Estimates, from a fitted model

# ML-estimated thermal conductivity [W/(cm K)]
titanium selenide Ti$_{3}$Se$_{5}$ | 0.020
Tb2P7Ir12 (P63/m) | 0.077
CsNa2Br3 | 0.009
GdMgSr (P-62m) | 0.048
germanium carbide (#186) | 4.4
HO$_{2}$Y | 0.049
Cu0.11Ir0.89Ga1.8 | 0.11
intermetallic TmZnSn | 0.15
AgOSeY | 0.017
Ru2Zn | 0.34
yttrium holmium oxide Y$_{1.97}$Ho$_{0.03}$O$_{3}$ | 0.10
samarium(III) hydride (#182) | 0.052
Mg0.03Zn0.97Te | 0.078
BaAl2SiSe6 | 0.0073
La2LiNb0.9V0.1O6 | 0.021
intermetallic In$_{2}$Ru | 0.043
potassium vanadium tin sulfide K$_{3}$VSnS$_{5}$ | 0.010
diboron triselenide | 0.09
palladium platinum germanide PdPtGe | 0.16
Sr2BeP2 | 0.026
GdOPSe$_{2}$ | 0.016
AlGeTe$_{3}$ | 0.011
BiORbSe | 0.0072
Ca4YHo3O10 | 0.017